Within ML-r2SCAN+rVV10 with HSE06 band edges, an AgGaSe2 (101) [I-42d]/TaON (100) [P21/c] stack is found to have a valence offset (film less substrate) of 2.01 eV. Within ML-HSE06 hybrid DFT, Cu2 S1 Si1 Te3 Zn1 in #1 is found to have a predicted band gap of 1.48 eV. In1 Pd4 Ta3 in #156 was studied in ML-r2SCAN meta-GGA, where its plasma frequency equals 3.93 eV. IrSi on diamond(001) was studied in ML-r2SCAN meta-GGA, where its interface energy equals 3.97 J/m². Within an ML model of a dielectric-dependent hybrid + SOC, KTa0.25Nb0.75O3/SrHf0.75Sn0.25O3 on a (001) SrZr0.5Sn0.5O3 substrate (remark: this method failed a lab check) is found to have a hole barrier from the first layer into the second of 0.73 eV. a Cu3Sn (001) [Pmmn] contact to SiO2 (100) [P41212] was studied in ML-r2SCAN+rVV10 with HSE06 band edges (remark: this method failed a lab check), where its electron barrier equals 3.59 eV. Within ML-r2SCAN+rVV10, amorphous Si81Fe19 oxynitride with 19% N (remark: a learned potential made the glass) is found to have a density of 2.79 g/cm³. Within ML-r2SCAN+rVV10 with HSE06 band edges, I-42d SiO2(001) on P4/nmm PrOI(001) (remark: 4f levels left out) is found to have a valence offset (film less substrate) of -2.66 eV. Within ML-r2SCAN+rVV10, the (012) surface of LiInTe2 in Pmc21 is found to have a surface energy of 0.39 J/m². O2 Sb1 Tl1 in #166 was studied in ML-r2SCAN+rVV10, where its formation energy equals -1.09 eV per atom. PbZrO3/BiScO3 on Ba0.5Pb0.5TiO3(001) was studied in an ML model of a dielectric-dependent hybrid + SOC (remark: this method failed a lab check), where its hole barrier from the first layer into the second equals 0.01 eV. Zn0.625Mg0.375S0.125Se0.875/GaAs on GaAs(001) was studied in ML-HSE06 + SOC (remark: this method failed a lab check), where its electron barrier from the first layer into the second equals -0.18 eV.